tetragonal Cs1 Na1 O5 Rh1 Ta1(001) (space group P4/nmm, tetragonal)
functional: ML-r2SCAN meta-GGA
ionisation energy: 1.74 eV

Hf–Al–O–N glass (21.4 at.% Hf, 18.3 at.% Al, 40.4 at.% O and 19.9 at.% N)
functional: ML-r2SCAN+rVV10
remark: a learned potential made the glass
ρ: 7.32 g/cm^3

rhombohedral Cs2 K1 O4 Ta1(14-50) (space group R-3, rhombohedral)
functional: ML-r2SCAN meta-GGA
ionisation energy: 4.16 eV

tetragonal Ca1 Ga1 N3 Sr2 (space group P4/mmm, tetragonal), antisite nitrogen on the gallium sublattice
functional: ML-HSE06 hybrid DFT
remark: further charges may be stable
ε(0/-1) − E<sub>v</sub>: 1.34 eV

CuGaP<sub>2</sub>Se<sub>6</sub> (2L)
functional: ML-r2SCAN+rVV10
remark: this method failed a lab check
interfacial work of separation: 0.279 J m-2

W<sub>5</sub>Si<sub>3</sub>(101) (W5Si3 type)/Pt(001) interface
functional: ML-r2SCAN+rVV10
remark: this method failed a lab check
ideal work of separation (W<sub>sep</sub>): 5.08 J m-2

orthorhombic Ag1 In5 S8 (space group Pmma, orthorhombic)
functional: ML-r2SCAN meta-GGA
ion-clamped dielectric constant (r²SCAN): 7.09

Pm-3m NiAl(110) on I4/mmm NbPd3(101)
functional: ML-r2SCAN+rVV10
remark: this method failed a lab check
separation work: 3.88 J m-2

triclinic Ag2 Ga2 S3 Te1(010) (space group P-1, triclinic)
functional: ML-r2SCAN+rVV10
E<sub>surf</sub>: 0.43 J m-2

orthorhombic Ga3 La1 Ni1 O7 (space group Cmme, orthorhombic)
functional: ML-HSE06 hybrid DFT
optical permittivity ε<sub>opt</sub>: 3.60

monoclinic Ge1 Pd2 S6 (space group C2/m, monoclinic), samarium dopant on a palladium site
functional: ML-r2SCAN+rVV10 with HSE06 band edges
remark: further charges may be stable; 4f levels left out
ε(0/-1) − E<sub>v</sub>: 0.36 eV

amorphous Sc43W48P9
functional: ML-r2SCAN meta-GGA
remark: a learned potential made the glass
energy of formation from the elements: 0.04 eV/atom

tetragonal Ni1 O4 W1 (space group P-42<sub>1</sub>m, tetragonal)
functional: ML-r2SCAN+U
bulk modulus K: 193 GPa

tetragonal Pd2 Pt1 Sb1(110) (space group I-4, tetragonal)
functional: an ML model of the study of adsorption in HSE06 (starting from r2SCAN+rVV10's structures)
hydrogen adsorption energy calculated with the HSE06 hybrid functional: -0.45 eV

BaSrNi (space group P21/m)
functional: ML-PBEsol+SOC
resistivity ρ at 300 K: 50 micro-ohm cm

orthorhombic Al2 Rb4 S5 (space group Pna2<sub>1</sub>, orthorhombic)
functional: ML-r2SCAN+rVV10
enthalpy of formation: -1.49 eV/atom